Estimated by a model fitted to DFT

ScTe (10-13)/Co2FeAl (111) stack / surrogate r2SCAN+rVV10 / ideal work of separation: 3.31 J m-2
I4/mmm NbGa3(101) on R-3c Fe2O3(01-12) / surrogate r2SCAN+rVV10 (remark: this method failed a lab check: work of separation) / ideal work of separation: 1.49 J m-2
Zr2InN (0001)/SrTiO3 (100) stack / surrogate r2SCAN+rVV10 (remark: this method failed a lab check: work of separation) / ideal work of separation: 3.12 J m-2
Zn (0001)/orthorhombic perovskite-structured YAlO3 (010) stack / surrogate r2SCAN+rVV10 (remark: this method failed a lab check: a work of adhesion's change between two substrates) / ideal work of separation: 1.34 J m-2
NbTe2 (20-1)/TbMg (111) stack / surrogate r2SCAN+rVV10 / ideal work of separation: 2 J m-2
Li2Se (110)/rhombohedral Al2O3 (0001) stack / surrogate r2SCAN+rVV10 / ideal work of separation: 1.47 J m-2
P-6m2 WC(11-20) on Pbam Bi2Al4O9(010) / surrogate r2SCAN+rVV10 (remark: this method failed a lab check: work of separation) / ideal work of separation: 1.36 J m-2
HfN (100)/LaRh2 (111) stack / surrogate r2SCAN+rVV10 / ideal work of separation: 2.37 J m-2